CaSi7P10 [P1]
functional: ML-r²SCAN
predicted ∂Eg/∂(ln V): 2.73 eV

monoclinic BaAgGaSe₃ [P2₁/m]
functional: ML-r2SCAN+rVV10
predicted ∂Eg/∂(ln V): -1.51 eV

triclinic C₇H₉BrClNO₄ [P1̄]
functional: ML-r2SCAN+rVV10
predicted ∂Eg/∂(ln V): 0.78 eV

orthorhombic Nb₃TeI₇ [Imma]
functional: ML-r2SCAN+rVV10
predicted ∂Eg/∂(ln V): 0.47 eV

orthorhombic Rb₂Pt(H₂O₂)(CIn)₄ [Ibam]
functional: ML-r²SCAN
predicted ∂Eg/∂(ln V): 1.16 eV

orthorhombic Ho₂CrS₄ [Pca2₁]
functional: ML-r²SCAN
remark: 4f levels left out
predicted ∂Eg/∂(ln V): 4.34 eV

monoclinic MgCuF₄ [P2₁/c]
functional: ML-r2SCAN+U
predicted ∂Eg/∂(ln V): 1.21 eV

triclinic GaSb₃O₆ [P1̄]
functional: ML-r²SCAN
predicted ∂Eg/∂(ln V): 2.74 eV

Sr3As2 [Ia-3]
functional: ML-r²SCAN
predicted ∂Eg/∂(ln V): -1.43 eV

tetragonal Mg₁₄ZnPbO₁₆ [P4/mmm]
functional: ML-r2SCAN+U
predicted ∂Eg/∂(ln V): -0.64 eV

Li8Si9Ge3O28 [P21/m]
functional: ML-r²SCAN
predicted ∂Eg/∂(ln V): -3.61 eV

orthorhombic Ca₂NbN₃ [Cmc2₁]
functional: ML-r²SCAN
predicted ∂Eg/∂(ln V): -1.09 eV

orthorhombic NaBaZrF₇ [Pnma]
functional: ML-r²SCAN
predicted ∂Eg/∂(ln V): -0.65 eV

trigonal CaZnO₂ [P3₁21]
functional: ML-r²SCAN
predicted ∂Eg/∂(ln V): -3.43 eV

orthorhombic Ba₃CoN₃ [Pca2₁]
functional: ML-r²SCAN
predicted ∂Eg/∂(ln V): 0.61 eV

cubic Lu₂Ge₂O₇ [Fd3̄m]
functional: ML-r²SCAN
predicted ∂Eg/∂(ln V): -10.43 eV